Surrogate-model predictions

Compound, Symmetry, Case, Method, Result
zinc-blende GaSb, F-43m, Ge on Ga's site next to interstitial Mn, ML-predicted HSE06, binding energy of the complex formed via Ge_Ga(+1) + Mn_i(+1) → Ge_Ga–Mn_i(+2) -0.15 eV
zinc-blende AlAs, -, "diffusing Re interstitials, q = +3", ML-predicted r2SCAN, activation energy for migration 1.62 eV